Estimates for ideal, clean interfaces

Pm-3m LaB6(111) on I-4 Ti3Ge(101)
functional: ML-estimated r2SCAN+rVV10
work of separation (WoS): 2.87 J/m²

HfN(100) grown on AgInO$_2$(01-12)
functional: ML-estimated r2SCAN+rVV10
remark: this method failed a lab check: work of separation
work of separation (WoS): 3.08 J/m²

IrO$_2$(101) grown on TaRu(110)
functional: ML-estimated r2SCAN+rVV10
work of separation (WoS): 5.06 J/m²

TiAl(101) on V2O5(001) (shcherbinaite structure)
functional: ML-estimated r2SCAN+rVV10
remark: this method failed a lab check: a work of adhesion's change between two substrates
interfacial cleavage energy: 3.06 J/m²

R-3m MgAl2Se4(0001) on Fm-3m PbTe(100)
functional: ML-estimated r2SCAN+rVV10
work of separation (WoS): 0.26 J/m²

Pt$_2$Si$_3$(0001) grown on PtSe$_2$(0001)
functional: ML-estimated r2SCAN+rVV10
work of separation (WoS): 1.55 J/m²

tetragonal MoO$_2$(101) grown on Ni$_3$Ge(110)
functional: ML-estimated r2SCAN+rVV10
work of separation (WoS): 2.61 J/m²

tetragonal MoO$_2$(100) grown on Pd$_7$Se$_2$(100)
functional: ML-estimated r2SCAN+rVV10
work of separation (WoS): 1.18 J/m²